{"compound": "Sr₂Na₂US₅", "space_group": "C2/m", "system": "T = 300 K", "method": "ML-r2SCAN", "lattice thermal conductivity κ_pure of isotopically pure material [W/(m K)]": 2.5}
{"compound": "Ba2Fe2OS2F2", "space_group": "I4/mmm", "system": "at 300 K", "method": "ML-r2SCAN", "lattice thermal conductivity κ_pure of isotopically pure material [W/(m K)]": 3}
{"compound": "GaPO₄", "space_group": "C222₁", "system": "T = 300 K", "method": "ML-r2SCAN", "lattice thermal conductivity κ_pure of isotopically pure material [W/(m K)]": 2.7}
{"compound": "MnCr₂Se₄", "space_group": "Fd3̄m", "system": "T = 300 K", "method": "ML-r2SCAN", "lattice thermal conductivity κ_pure of isotopically pure material [W/(m K)]": 12}
{"compound": "PbTa₂O₆", "space_group": "Pnma", "system": "T = 300 K", "method": "ML-r2SCAN", "lattice thermal conductivity κ_pure of isotopically pure material [W/(m K)]": 2.8}
{"compound": "BaNd₂Se₄", "space_group": "Pnma", "system": "T = 300 K", "method": "ML-r²SCAN+rVV10", "lattice thermal conductivity κ_pure of isotopically pure material [W/(m K)]": 1.8}
{"compound": "LiGdH₂O", "space_group": "Ibam", "system": "T = 300 K", "method": "ML-r2SCAN", "lattice thermal conductivity κ_pure of isotopically pure material [W/(m K)]": 9}
{"compound": "La₂YGaTe₆", "space_group": "Cmc2₁", "system": "temperature: 300", "method": "ML-r²SCAN+rVV10", "r2SCAN-BTE orientationally averaged lattice thermal conductivity at 300 K in the isotopically pure limit [W/(m K)]": 1.5}
{"compound": "HgCrSeO₆", "space_group": "C2", "system": "T = 300 K", "method": "ML-r2SCAN", "lattice thermal conductivity κ_pure of isotopically pure material [W/(m K)]": 4}
{"compound": "In3AsSe3", "space_group": "P21212", "method": "ML-r²SCAN+rVV10", "r2SCAN-BTE orientationally averaged lattice thermal conductivity at 300 K in the isotopically pure limit [W/(m K)]": 2.6}
{"compound": "KLi₂S₃", "space_group": "P3̄m1", "method": "ML-r2SCAN", "r2SCAN-BTE orientationally averaged lattice thermal conductivity at 300 K in the isotopically pure limit [W/(m K)]": 1.6}
{"compound": "BaInFeB₂O₁₄", "space_group": "P1̄", "system": "T = 300 K", "method": "ML-r2SCAN", "lattice thermal conductivity κ_pure of isotopically pure material [W/(m K)]": 2.0}
{"compound": "PbTi₂O₆", "space_group": "C2/m", "system": "T = 300 K", "method": "ML-r2SCAN", "lattice thermal conductivity κ_pure of isotopically pure material [W/(m K)]": 6}
{"compound": "SrMgF4", "space_group": "Cmc21", "method": "ML-r2SCAN", "r2SCAN-BTE orientationally averaged lattice thermal conductivity at 300 K in the isotopically pure limit [W/(m K)]": 1.6}
{"compound": "Li₃Mg₂Zn₃In₃SnO₁₂", "space_group": "P1̄", "system": "T = 300 K", "method": "ML-r2SCAN", "lattice thermal conductivity κ_pure of isotopically pure material [W/(m K)]": 4}
{"compound": "SiCN₂", "space_group": "Pmn2₁", "system": "T = 300 K", "method": "ML-r2SCAN", "lattice thermal conductivity κ_pure of isotopically pure material [W/(m K)]": 85}